{"formula": "Cu4Y4LaCa", "sg": "P4/mbm, no. 127", "xc": "ML-r²SCAN", "plasmonic quality factor −ε_1/ε_2 at 633 nm": 0.55}
{"formula": "K3Na3PbBr8", "sg": "R-3m", "xc": "ML-r²SCAN+U+rVV10", "m_h* (DOS) [m0]": 6.7}